| crystal | space group | case | theory | remark | result |
|---|---|---|---|---|---|
| amorphous Ge6Se43S51 | - | - | ML-r²SCAN with HSE06's shift | a learned potential made the glass; this method failed a lab check | estimated Tauc band gap 1.90 eV |
| Na2HfSe2S | C2/m, #12 | temperature: 300 | ML-r²SCAN | - | average lattice thermal conductivity κL at 300 K without isotope scattering (Boltzmann transport equation, r2SCAN) 1.86 W/mK |